# A fitted model's guesses for known or invented materials (not calculations)

According to ML-r2SCAN+rVV10 with HSE06 band edges, I4_1/a SrWO4(001) on a P-3m1 CaZn2As2(10-11) substrate, fit 3 has a VBO (SrWO4 − CaZn2As2) of -4.9 eV.

According to ML-DFT (r2SCAN), the (010) surface plane of FeYO3 (Pnma) has an E_vac − E_VBM of 5.4 eV.

At the ML-r2SCAN+rVV10 level, RhSn6Co2Zr2 (P-6m2) shows a formation energy per atom of -0.3 eV/atom.

According to ML-r2SCAN with hybrid band edges, amorphous La0.8Y0.2O1.09N0.27 on InGaP2 (remark: a learned potential made the glass; this method failed a lab check) has a conduction band offset (La0.8Y0.2O1.09N0.27 minus InGaP2) of 1.1 eV.

At the ML-HSE06 + SOC level, the In0.5625Al0.1875Ga0.25As0.4375P0.5625–In0.4375Al0.5625As heterointerface (substrate: GaSb(001)) (remark: this method failed a lab check) shows a CBO (In0.4375Al0.5625As − In0.5625Al0.1875Ga0.25As0.4375P0.5625) of 0.2 eV.

At the ML-r2SCAN+rVV10 with HSE06 band edges level, R-3m SrSn2As2(0001) on P63mc InN(11-20) (remark: this method failed a lab check) shows an electron barrier height of -0.8 eV.

According to ML-r2SCAN+rVV10 with HSE06 band edges, Fm-3m KCl(100) on a Pbam Bi2Al4O9(001) substrate has a VBO (KCl − Bi2Al4O9) of -1.3 eV.

According to ML-HSE06 + SOC, the In0.75Al0.1875Ga0.0625As–In0.25Ga0.75As0.0625Sb0.9375 heterointerface (substrate: InAs(001)) (remark: this method failed a lab check) has a VBO (In0.75Al0.1875Ga0.0625As − In0.25Ga0.75As0.0625Sb0.9375) of -0.7 eV.

At the ML-DFT (r2SCAN) level, CuAg6Cr (P4/mmm) shows a shear modulus G of 33 GPa.

According to ML-DFT (r2SCAN), the (110) surface plane of eta-carbide Cr3Nb3C has an E_vac − E_F of 3.9 eV.

According to ML-DFT (r2SCAN), Zn2CdO3 (Imm2) has an optical dielectric constant of 5.4.

According to ML-r2SCAN with HSE06 band edges, PdTe on diamond(001) (remark: this method failed a lab check) has an electron barrier height of 4.2 eV.

According to ML-r2SCAN+rVV10 with HSE06 band edges, a Pb(001)/KTaO3(110) (cubic perovskite type) stack has an electron barrier height of -0.5 eV.

At the ML-DFT (r2SCAN) level, the crystalline IrNb/a-HfO2 interface, with 4.5 O/nm² at the interface (remark: a learned potential made the glass; this method failed a lab check) shows an effective work function of 4.5 eV.

At the ML model of a dielectric-dependent hybrid + SOC level, the La0.5Y0.5ScO3–LaScO3 heterointerface (substrate: PbZr0.25Ti0.75O3(001)) (remark: this method failed a lab check) shows a CBO (LaScO3 − La0.5Y0.5ScO3) of -0.1 eV.

According to ML-hybrid DFT (HSE06), the (110) surface plane of SnCaO3 (Pm-3m) (from the bulk band edges) has an E_vac − E_VBM of 7.7 eV.

At the ML-HSE06 + SOC level, Hg0.25Zn0.4375Mg0.3125S0.0625Se0.5625Te0.375/AlAs0.9375Sb0.0625 on InP(001) (remark: this method failed a lab check) shows a VBO (Hg0.25Zn0.4375Mg0.3125S0.0625Se0.5625Te0.375 − AlAs0.9375Sb0.0625) of -0.2 eV.

According to ML-DFT (r2SCAN), Ca6Cu22Al (Fm-3m) has a shear modulus G of 33 GPa.

At the ML-DFT (r2SCAN) level, the dilute limit of Y doping in face-centered tetragonal In shows a heat of solution ΔH_sol from the pure element of -1.5 eV.

According to ML-r2SCAN+rVV10, 52.7Ta2O5-24.4ZrO2-22.9SiO2 glass (mol%) (remark: a learned potential made the glass) has a material density of 6.5 g/cm^3.

According to ML-DFT (r2SCAN), Ti2N2Au (I4/mmm) has an incompressibility of 211 GPa.

According to ML-r2SCAN+rVV10, Th5As2Se2O (R-3m) has a shear modulus G of 45 GPa.

At the ML-DFT (r2SCAN) level, ZrRu3La4 (P4/mmm) shows an incompressibility of 72 GPa.

At the ML-hybrid DFT (HSE06) level, ScCuS2 (C2/m) shows an optical dielectric constant of 7.6.